Al₃Au₂CuHf₃ (space group P-62m) / ML-r2SCAN / elastic constant C13 121 GPa
CaLa₃Ni₆Rh₂Sb₈ (space group P-43m) / ML-r2SCAN / imaginary part of the dielectric constant due to interband transitions at 1.25 eV 18.6